Learned estimates of DFT results for materials that may not exist.

ML-HSEsol predicts that orthorhombic NaMgScTeSe2 [Imm2] has an electronic permittivity of 6.17.
ML-r2SCAN and r2SCAN+rVV10 predicts that orthorhombic CsCuHfS3 [Pnma] has an electronic permittivity of 6.15.
ML-DFT (r2SCAN) predicts that Ag2Al2Se3O [P2/m] has an electronic permittivity of 5.93.
ML-hybrid DFT (HSE06) gives monoclinic KCaPSe4 [P21/m] an electronic permittivity of 4.56.
ML-hybrid DFT (HSE06) gives KCa2Cr3F14 [P21] an electronic permittivity of 2.19.
ML-DFT (r2SCAN) predicts that monoclinic ordered RuSe0.5S1.5 [P21] has an electronic permittivity by r2SCAN of 14.6.
ML-DFT (r2SCAN) gives monoclinic Cs2MgS3 [C2/m] an electronic permittivity by r2SCAN of 3.31.
ML-r2SCANh predicts that orthorhombic Zn2SnPtN4 [Pmn21] has an electronic permittivity of 8.3.
ML-DFT (r2SCAN) predicts that triclinic Ra4Sr2La3Sb3O18 [P1] has an electronic permittivity by r2SCAN of 3.95.
ML-DFT (r2SCAN) gives AgPdAlO4 [Imma] an electronic permittivity of 8.3.
ML-r2SCANh predicts that hexagonal CeThO4 [P63mc] has an electronic permittivity of 5.30.
ML-hybrid DFT (HSE06) predicts that orthorhombic Ac2Mg3Al4Zn2O14 [Cmc21] has an electronic permittivity of 3.20.
ML-hybrid DFT (HSE06) predicts that monoclinic Sr3MoO6 [C2/m] has an electronic permittivity of 3.97.
ML-hybrid DFT (HSE06) predicts that monoclinic Nb(NH3)3F5 [P21/c] has an electronic permittivity of 2.31.
ML-hybrid DFT (HSE06) gives SrBeSbF [P4/nmm] an electronic permittivity of 7.05.
ML-hybrid DFT (HSE06) predicts that trigonal NiPtF6 [P-31c] has an electronic permittivity of 2.91.